ML-hybrid DFT (HSE06) predicts that C26H32B2N2P2 (P-1) has a predicted energy gap of 3.91 eV.

ML-HSE06 with spin-orbit coupling predicts that Bi2SeS2 (R-3m) has a predicted energy gap of 0.87 eV.

ML-hybrid DFT (HSE06) predicts that Au5BO4 (P2/c) has a predicted energy gap of 0.23 eV.

ML-hybrid DFT (HSE06) gives Nd2Si3O9 (P63/mcm) (remark: 4f levels left out) a predicted energy gap of 6.02 eV.

ML-HSE06+D3 gives CeOBr2 (Imm2) a predicted energy gap of 2.06 eV.

ML-hybrid DFT (HSE06) gives Mg3WN3 (Cmcm) a predicted energy gap of 0.00 eV.

ML-hybrid DFT (HSE06) predicts that Sr3CoV2O9 (P-42m) has a predicted energy gap of 2.20 eV.

ML-DD-r²SCANH with spin-orbit coupling predicts that SrV2O6 (C222) has a predicted energy gap of 5.62 eV.

ML-hybrid DFT (HSE06) predicts that Ca3Ho2ZnSb10 (P4/mmm) (remark: 4f levels left out) has a predicted energy gap of 0.00 eV.

ML-hybrid DFT (HSE06) predicts that RbMg6(BF4)F12 (P21/m) has a predicted energy gap of 8.96 eV.

ML-hybrid DFT (HSE06) predicts that Li2CaCeCl8 (P-1) has a predicted energy gap of 2.79 eV.

ML-DD-r²SCANH with spin-orbit coupling gives Pa2O5 (C2/c) a predicted energy gap of 5.02 eV.

ML-GW (G₀W₀@r²SCAN) predicts that Sr2CaO3 (P-3m1) has a predicted energy gap of 5.78 eV.

ML-hybrid DFT (HSE06) predicts that Ge2Ga2As4O13 (Pba2) has a predicted energy gap of 4.92 eV.

ML-DD-r²SCANH gives SrZr2O5 (P41) a predicted energy gap of 6.25 eV.

ML-hybrid DFT (HSE06) predicts that SiB2O5 (P3121) has a predicted energy gap of 8.36 eV.

ML-hybrid DFT (HSE06) gives NdAlO3 (P-4m2) (remark: 4f levels left out) a predicted energy gap of 5.45 eV.

ML-hybrid DFT (HSE06) gives RuO4 (P-43n) a predicted energy gap of 3.72 eV.

ML-hybrid DFT (HSE06) gives PaI4 (I41/amd) a predicted energy gap of 2.47 eV.

ML-hybrid DFT (HSE06) predicts that Mg8Hg7RhTe16 (R3m) has a predicted energy gap of 0.79 eV.

ML-hybrid DFT (HSE06) predicts that Sc6Bi2As (P-62m) has a predicted energy gap of 0.00 eV.

ML-hybrid DFT (HSE06) gives Mg2CdAs2 (P63mc) a predicted energy gap of 1.01 eV.

ML-hybrid DFT (HSE06) predicts that RbLiRuCl6 (P312) has a predicted energy gap of 1.68 eV.

ML-hybrid DFT (HSE06) predicts that Cd2Sn2As3P (C2) has a predicted energy gap of 0.53 eV.

ML-DD-r²SCANH with spin-orbit coupling predicts that Ba3SnO5 (C2) has a predicted energy gap of 5.17 eV.

ML-hybrid DFT (HSE06) predicts that ZnPuO2(PoO3)2 (C2/m) has a predicted energy gap of 2.58 eV.

ML-hybrid DFT (HSE06) gives Li2SnO3 (Immm) a predicted energy gap of 4.71 eV.

ML-DD-r²SCANH with spin-orbit coupling predicts that Ge4Pb18SeS25O7 (F-43m) has a predicted energy gap of 1.72 eV.

ML-GW (G₀W₀@HSE06) predicts that Cu2Al2TeS3 (C2) has a predicted energy gap of 2.62 eV.

ML-hybrid DFT (HSE06) predicts that K2AuI5 (I4mm) has a predicted energy gap of 0.75 eV.

ML-hybrid DFT (HSE06) predicts that Ba6PS2I3 (C2/m) has a predicted energy gap of 0.00 eV.

ML-hybrid DFT (HSE06) predicts that RbMgNiF6 (Imma) has a predicted energy gap of 3.11 eV.